Predictions of a model fitted to DFT for known or invented materials:

ML-r²SCAN predicts that Y29Sc5Zn2Sn2 (R-3m) has a predicted band gap of 0.0 eV. ML-r²SCAN+U gives Mo(VO<sub>4</sub>)F (C2/m, monoclinic) a predicted band gap of 1.1 eV. ML-r²SCAN+rVV10 predicts that strontium yttrium sulfide (Sr<sub>3</sub>Y<sub>8</sub>S<sub>15</sub>) (C2/c, monoclinic) has a predicted band gap of 2.1 eV. ML-r²SCAN predicts that Hf<sub>5</sub>BSb<sub>3</sub> (P6<sub>3</sub>/mcm, hexagonal) has a predicted band gap of 0.0 eV. ML-r²SCAN gives intermetallic Ba<sub>2</sub>Y<sub>3</sub>Ag<sub>4</sub> (Pnma, orthorhombic) a predicted band gap of 0.0 eV. ML-r²SCAN+rVV10 predicts that alpha-UO<sub>2</sub>(OH)<sub>2</sub> has a predicted band gap of 2.3 eV. ML-r²SCAN predicts that Ca<sub>8</sub>Bi<sub>4</sub>H<sub>2</sub>O (I4/mmm, tetragonal) has a predicted band gap of 1.1 eV. ML-r²SCAN predicts that intermetallic TaRh<sub>4</sub>Zn<sub>3</sub> (P4/mmm, tetragonal) has a predicted band gap of 0.0 eV.